Properties predicted by machine learning.

[ML-r²SCAN+rVV10] glassy AlZnSiOx (Al:Zn:Si = 68:24:8) (remark: a learned potential made the glass): mass density ρm = 3.53 g/cm^3
[ML-r²SCAN+rVV10] cubic silver bromide (100) grown on cubic silicon(110) (remark: this method failed a lab check): W_sep = 1.20 J m⁻²